Surrogate-model predictions

Calculations on Al_C + V_C complex, q = -1 in C in Fd-3m (diamond-cubic) with surrogate r2SCAN yield a migration barrier of 8.08 eV.
Calculations on Ta on Y's site next to Y on O's site in bixbyite Y2O3 with surrogate HSE06 yield a pair binding energy at total charge +5 of -0.53 eV.
With ML-predicted HSE06, we obtain for the first-neighbour pair formed by the Sr-on-W substitution and the Be-on-W substitution in 2H-WSe2 in P63/mmc (remark: shallow levels aren't counted) a transition level above valence band (-1/-2) of 0.81 eV.
Calculations on Sc on the Si site next to interstitial F in α-quartz SiO2 with surrogate HSE06 yield a binding energy in the neutral charge state of 1.67 eV.
With ML-HSE06, we obtain for a complex of one B atom in place of a host Zr atom and one P atom in place of a host Hf atom at nearest-neighbour separation in HfZrO4 in Pc (an ordered alloy) (remark: shallow levels aren't counted) a ε(+2/+1) referenced to the valence band edge of 0.82 eV.
Calculations on substitutional Na on the Al site and a single Mo atom replacing Al side by side in wurtzite AlN with ML-estimated HSE06 yield a binding energy (positive if they attract) (Mo_Al(0) + Na_Al(-2) → Mo_Al–Na_Al(-2)) of 0.29 eV.
With ML-estimated HSE06, we obtain for a nearest-neighbor pair of an extra, interstitial chromium atom and a vacant titanium site in rutile TiO2 (remark: shallow levels aren't counted) a ε(+3/+2) referenced to the valence band edge of 0.65 eV.
With ML-estimated HSE06, we obtain for Cl on C's site next to interstitial Fe in 3C-SiC (remark: shallow levels aren't counted) a +3/+2 level relative to the VBM of 1.16 eV.
With ML-estimated HSE06, we obtain for the O_Zr-Sr_Zr complex in monoclinic ZrO2 a stabilization energy of the pair in O_Zr(0) + Sr_Zr(0) → O_Zr–Sr_Zr(0) of 1.97 eV.
Calculations on vacancy-mediated N diffusion in SrTiO3 in I4/mcm (tetragonal, on O's site, paired with a vacancy of O, charge +3) with ML-estimated r2SCAN yield a kinetic barrier to long-range diffusion of 1.07 eV.
Calculations on Sr on the Hf sublattice and Li at a site normally held by Hf on neighbouring sites in m-HfO2 with surrogate HSE06 yield a binding energy (attraction positive) for Li_Hf(-1) + Sr_Hf(0) → Li_Hf–Sr_Hf(-1) of 1.85 eV.
With surrogate r2SCAN, we obtain for C migration by the interstitial mechanism in ZnSe in F-43m (zinc-blende, charge 0) a hopping barrier for long-range diffusion of 0.96 eV.
Calculations on a complex of substitutional Si on the Te sublattice and the Zn vacancy in zinc-blende ZnTe with surrogate HSE06 yield an energy released by the reaction Si_Te(-2) + v_Zn(-1) → Si_Te–v_Zn(-3) of -0.49 eV.
With ML-HSE06, we obtain for an interstitial Li atom and the Fe_i defect side by side in silicon a charge-neutral pair binding energy of 0.17 eV.
With ML-predicted r2SCAN, we obtain for C on O moving with a neighbouring V_O in the +2 charge state in BeO (wurtzite) a diffusion barrier of 2.74 eV.
With surrogate HSE06, we obtain for a Li_In substitution next to Ti on the In site in InGaZnO4 in P2/m (an ordered alloy) (remark: shallow levels aren't counted) a charge transition level (+1/0) below the conduction band minimum of 2.59 eV.
With surrogate HSE06, we obtain for N hopping via vacancies in CdTe in F-43m (zinc-blende, on Te's site, paired with a vacancy of Te, charge 0) an activation energy for migration of 1.76 eV.
Calculations on the Sn-on-La substitution immediately neighbouring As at a site normally held by La in hexagonal La2O3 with surrogate HSE06 yield a binding energy when E_F lies at the conduction band's bottom of -0.65 eV.
Calculations on the C_As-H_i complex in zinc-blende GaAs in F-43m with ML-estimated HSE06 yield a charge-neutral pair binding energy of 2.71 eV.
Calculations on the 1NN complex of one Cl atom in place of a host O atom with the Ta_Ga substitutional defect in β-Ga2O3 with ML-HSE06 (remark: shallow levels aren't counted) yield a transition level for +2/+1 relative to the VBM of 3.21 eV.
Calculations on Mn replacing a Ge atom next to interstitial Mn in argutite (GeO2) with ML-predicted HSE06 (remark: shallow levels aren't counted) yield a +2/+1 level, VBM-referenced of 1.95 eV.
With surrogate HSE06, we obtain for the As_N-Se_N pair in wurtzite GaN in P63mc (remark: shallow levels aren't counted) a +2/+1 level relative to the VBM of 0.29 eV.
With ML-predicted HSE06, we obtain for the N_Ge substitutional defect immediately neighbouring N substituting for Ge in SiGe, ordered as zinc blende (the real alloy is random) a binding energy (Fermi level at the valence band's top) of 0.34 eV.
Calculations on interstitial Mo diffusion in In2O3 in Ia-3 (bixbyite, charge +2) with ML-predicted r2SCAN yield a migration barrier of 1.43 eV.
Calculations on the first-neighbour pair formed by interstitial Ni and Ta occupying one B site in h-BN in P63/mmc with estimated HSE06 yield a binding energy with the Fermi level at the conduction band's bottom of 1.79 eV.
Calculations on diffusing Mn interstitials [+1] in In0.5Ga0.5As, with In and Ga in alternate (001) planes (the real alloy is mostly random) with ML-estimated r2SCAN yield a hopping barrier for long-range diffusion of 0.39 eV.
Calculations on K on Al's site next to interstitial Li in alpha-Al2O3 in R-3c with surrogate HSE06 yield an energy lowering upon pairing, K_Al(+1) + Li_i(+1) → K_Al–Li_i(+2) of 0.34 eV.
With ML-predicted HSE06, we obtain for a complex of rhenium in place of one silicon atom and zirconium at a silicon site in β-Si3N4 a complex binding energy for total charge +1 of 0.27 eV.
With ML-estimated HSE06, we obtain for a Ca vacancy next to a N atom at an interstitial site in fluorite CaF2 a binding energy of the pair in charge state -3 of -0.79 eV.
With surrogate HSE06, we obtain for the Si_Sn-Cu_i complex in rutile SnO2 (remark: shallow levels aren't counted) a +2/+1 ionization level above the VBM of 1.71 eV.
Calculations on the Hf_Zn-F_i pair in zinc-blende ZnS with ML-estimated HSE06 yield a binding energy (positive if they attract) (Fermi level at mid-gap) of 1.23 eV.
With estimated HSE06, we obtain for Sc on the Cu site next to a F interstitial in cuprite Cu2O a fixed-charge binding energy (q = -1) of 0.64 eV.